ML-HSE06 predicts that monoclinic Bi3O4Br (No. 15) has a high-frequency relative permittivity of 4.9. ML-r²SCAN predicts that barium in rhodium at 650 K has a grain boundary segregation free energy of -2.2 eV. ML-r2SCAN+rVV10 with HSE06 band edges predicts that P-3m1 Sb2Te(0001) on R-3m RbLaS2(0001) (remark: this method failed a lab check) has a Schottky barrier Φn of 3.1 eV. ML-r²SCAN gives Pd3Tc on top of amorphous Al2O3 (remark: a learned potential made the glass; this method failed a lab check) an effective gate work function φm,eff of 4.8 eV. ML-r²SCAN predicts that rhombohedral PdNb2V9 (No. 166) has an estimated band gap Eg of 0.0 eV. an ML model of the study of a defect (r2SCAN, against HSE06's band edges) predicts that the point defect H_{i} in orthorhombic osmium disilicide (No. 64) (remark: further charges may be stable) has an energy of formation of the defect with the Fermi energy at the gap centre, in the growth limit that favours it of 1.4 eV. ML-r2SCAN+rVV10 predicts that the (110) surface of tetragonal BeCd2As2 (No. 137) has an E_surf of 0.6 J m-2. ML-r2SCAN+rVV10 with HSE06 band edges predicts that the SrMoO4 (101)/ScAlN2 (010) [wurtzite (10-10)] heterointerface has a valence band offset (SrMoO4 relative to ScAlN2) of -3.1 eV. ML-HSEsol predicts that orthorhombic AlSbSe3 (No. 36) has a total (electronic + ionic) dielectric constant of 19. ML-r²SCAN gives amorphous Si18.1Ta13.1O68.8 (remark: a learned potential made the glass) an E_form of -2.9 eV atom⁻¹. ML-r²SCAN predicts that monoclinic Y4BiAs2Se (No. 10) has a ħω_p (r²SCAN) of 3.6 eV. ML-r2SCAN with hybrid band edges predicts that an amorphous Zr2Ho2O7/AlGaAs2 stack (remark: a learned potential made the glass; this method failed a lab check; 4f levels left out) has a conduction-band offset ΔEc (Zr2Ho2O7 relative to AlGaAs2) of 1.1 eV. ML-r²SCAN gives the interface between YIn and O-terminated diamond (110) an energy per unit interface area of -4.1 J m-2. ML-r²SCAN gives crystalline Tc on top of amorphous HfSiO4 (remark: a learned potential made the glass) an unrelaxed Wad of 1.4 J m-2. ML-r2SCAN+rVV10 with HSE06 band edges gives K vacancy in KLi2Sb (Fm-3m) (in the growth that favours it most) (remark: further charges may be stable) a defect formation enthalpy with the Fermi energy at midgap of -0.4 eV. ML-r2SCAN+rVV10 predicts that K2SnCl6 (110) grown on ScTaO4 (010) (remark: this method failed a lab check) has an ideal work of separation of 0.3 J m-2.